ML estimates for possibly hypothetical materials (not first-principles results).

Calculations on F on Se's site in CaHgSe2 (P-4m2) (in the growth that favours it most) with ML-r2SCAN+rVV10 with HSE06 band edges (remark: further charges may be stable) yield a formation energy with Fermi level in mid gap of 0.89 eV. With ML-RPBE, we obtain for the (001) surface of IrPd6Bi (P4/nmm) an adsorption energy of N by RPBE of 1.02 eV. Calculations on a native Nb interstitial (Nb(i)) in orthorhombic aluminum niobate (AlNbO4) (No. 60) with ML-DD-RSH-CAM (remark: further charges may be stable) yield a transition level above valence band (+1/0) of 4.23 eV. Calculations on melt-quenched amorphous GaGeTe3 with ML-r2SCAN+rVV10 (remark: a learned potential made the glass) yield a Young's modulus of 26.3 GPa. Calculations on an orthorhombic PdSi(101) contact to Se2O5(001) (P2_1) with ML-r2SCAN+rVV10 with HSE06 band edges (remark: this method failed a lab check) yield an electron barrier of 1.11 eV. With ML-r2SCAN+rVV10, we obtain for Sc4Mg7Te13 (P-1) a shear modulus of 26.9 GPa. Calculations on the (311) monoclinic LaAlBiSb surface (No. 12) with ML-r2SCAN+rVV10 yield a work function of 3.93 eV. Calculations on melt-quenched amorphous germanium-tellurium-selenium (11 at.% Ge, 33 at.% Te and 56 at.% Se) with ML-r2SCAN+D3 (remark: a learned potential made the glass) yield a predicted gap without tail states of 1.24 eV.